Learned estimates of DFT results for possibly hypothetical materials (not simulated directly).

CuHfO3 (Pm-3m, no. 221), Cu diffusing interstitially, ion charge: 2, path: the easiest by ML-r2SCAN on a learned potential's paths -> migration barrier 0.60 eV
MgBa4In5 (Imm2) by ML-r2SCAN+rVV10 -> plasma frequency 2.48 eV
CsNiPO4 (Pna21) by ML-r2SCAN+U and HSE06 -> electronic permittivity 2.63
PoO2 (Pbca, no. 61) by ML-r²SCAN -> electronic permittivity 6.20
BL TaF4 by ML-r2SCAN+rVV10 (remark: this method failed a lab check) -> work of separation 0.444 J/m²
(1 0 -1)-oriented Ba5NiAg surface (C2/c, no. 15) by ML-r²SCAN -> work function 2.28 eV
Hf2TiMn12Al16Ga8 (P2/m), (001) surface by ML-r²SCAN -> work function 4.36 eV
β-Al1.5In0.25Ga0.25O3/β-Al0.25In0.25Ga1.5O3 interface on a (010) β-AlGaO3 substrate by an ML model of a dielectric-dependent hybrid+SOC (remark: this method failed a lab check) -> hole barrier from the first layer into the second -0.24 eV
β-Lu0.25Ga1.75O3/β-Al0.5In0.25Ga1.25O3 interface on a (001) β-Ga2O3 substrate by an ML model of a dielectric-dependent hybrid+SOC (remark: this method failed a lab check) -> electron barrier from the first layer into the second 0.02 eV
MoNi4/Si(001), with In segregated at the interface by ML-r²SCAN -> interface energy -0.24 J/m²
HfRu7O16 (Immm, no. 71) by ML-GW (G0W0@HSE06) -> predicted band gap 0.89 eV
rhombohedral ZnPtF6(01-12)/cubic HfO2(110) junction, lattice match 2 by ML-r2SCAN+rVV10 (remark: this method failed a lab check) -> work of separation 0.87 J/m²